Formula & Space group & System & Method & Heat of solution ΔH_sol from the pure element [eV] \\
\hline
Pd & P6₃/mmc, hexagonal & Sn as a dilute alloying solute & ML-DFT (r2SCAN) & -1.9 \\
Fe & Fm3̄m, cubic & V as a dilute alloying solute & ML-DFT (r2SCAN) & -0.4 \\